Q: What does ML-r²SCAN + SOC give for In2HgSeBr6 (I4/mmm)?
A: The VB spin-splitting coefficient α is 0.0000 eV Å.

Task: estimate the ML-r²SCAN + SOC result for K3AlAs2 (Ibam).
Answer: VB spin-splitting coefficient α 0.0000 eV Å